Estimates for ideal, clean interfaces

Within ML-predicted r²SCAN+rVV10, a film of P6$_3$/mcm Ti$_5$Si$_3$(10$\bar{1}$1) on P6$_3$/mmc Pt$_2$B(0001) is found to have a work of separation W$_{sep}$ of 4.39 J/m2.
Within ML-predicted r²SCAN+rVV10, Im-3m Mo(110) on P21/c La2Si2O7(011) (remark: this method failed a lab check: work of separation) is found to have a work of separation W$_{sep}$ of 0.99 J/m2.
Within ML-predicted r²SCAN+rVV10, a film of I4/mmm In(101) on P$\bar{3}$m1 SiTe$_2$(0001) is found to have a work of separation W$_{sep}$ of 0.66 J/m2.
a film of Pmmn Cu$_3$Al(100) on P6$_3$/mmc Na$_3$Sb(10$\bar{1}$0) was studied in ML-predicted r²SCAN+rVV10 (remark: this method failed a lab check: work of separation), where its work of separation W$_{sep}$ equals 0.85 J/m2.
Within ML-predicted r²SCAN+rVV10, I4/mcm Pt3Ge(112) on P63/mmc Hf(0001) is found to have a work of separation W$_{sep}$ of 5.28 J/m2.
a film of I4$_1$/amd WB(001) on F$\bar{4}$3m BAs(100) was studied in ML-predicted r²SCAN+rVV10 (remark: this method failed a lab check: work of separation), where its work of separation W$_{sep}$ equals 2.34 J/m2.
a film of P$\bar{3}$m1 Ta$_2$C(01$\bar{1}$1) on Ibam SiSe$_2$(110) was studied in ML-predicted r²SCAN+rVV10 (remark: this method failed a lab check: work of separation), where its work of separation W$_{sep}$ equals 1.18 J/m2.
a film of I4/mmm WSi$_2$(101) on Pnnm CaCl$_2$(100) was studied in ML-predicted r²SCAN+rVV10 (remark: this method failed a lab check: work of separation), where its work of separation W$_{sep}$ equals 0.35 J/m2.
a film of Pna2$_1$ BiInO$_3$(100) on P2$_1$/c As$_2$S$_3$(010) was studied in ML-predicted r²SCAN+rVV10, where its work of separation W$_{sep}$ equals 0.59 J/m2.
a film of F$\bar{4}$3m InP(100) on Pm$\bar{3}$m ScF$_3$(100) was studied in ML-predicted r²SCAN+rVV10, where its work of separation W$_{sep}$ equals 0.96 J/m2.
Within ML-predicted r²SCAN+rVV10, a film of P4/nmm CaHI(001) on Pnma GaO$_2$H(100) is found to have a work of separation W$_{sep}$ of 0.2 J/m2.
Within ML-predicted r²SCAN+rVV10, a film of Pm$\bar{3}$n Cr$_3$Si(100) on Pm$\bar{3}$m Na$_3$OCl(100) (remark: this method failed a lab check: work of separation) is found to have a work of separation W$_{sep}$ of 2.46 J/m2.
Within ML-predicted r²SCAN+rVV10, a film of C2/m Ga$_4$GeO$_8$(001) on I$\bar{4}$ Cu$_2$ZnGeTe$_4$(100) is found to have a work of separation W$_{sep}$ of 0.37 J/m2.
Within ML-predicted r²SCAN+rVV10, a film of C2/m Pt$_3$Si(10$\bar{1}$) on Aem2 Bi$_2$TeO$_5$(100) (remark: this method failed a lab check: work of separation) is found to have a work of separation W$_{sep}$ of 0.88 J/m2.
Within ML-predicted r²SCAN+rVV10, a film of R$\bar{3}$c NdAlO$_3$(01$\bar{1}$2) on Pnma Sb$_2$S$_3$(100) is found to have a work of separation W$_{sep}$ of 0.72 J/m2.
Within ML-predicted r²SCAN+rVV10, P42/mnm V8N(110) on Amm2 BaTiO3(010) (remark: this method failed a lab check: work of separation) is found to have a work of separation W$_{sep}$ of 2.44 J/m2.